perovskite GdRhO3 by ML-r²SCAN → sub-bandgap reflectance 0.238